Values estimated by a neural network for possibly hypothetical materials (not calculations).

When Ga3V3Nb2SrO18 (space group #60) is calculated with ML-DFT-r2SCAN, the formation energy is -2.62 eV/atom.

We ran ML-DFT-r2SCAN on Al3IrTi12 (space group #147) and found that its formation energy is -0.33 eV/atom.